ML-r²SCAN gives a TiRu contact on 3C-SiC (110) an interface energy E_int of 2.1 J/m2.
ML-r²SCAN predicts that a Ta2C contact on AlGaSb2 (001) has an interface energy E_int of 1.4 J/m2.
ML-r²SCAN predicts that a HfSi contact on GaP (001) has an interface energy E_int of 0.8 J/m2.
ML-r²SCAN gives a HfNi2Ga contact on GaP (001) an interface energy E_int of 0.6 J/m2.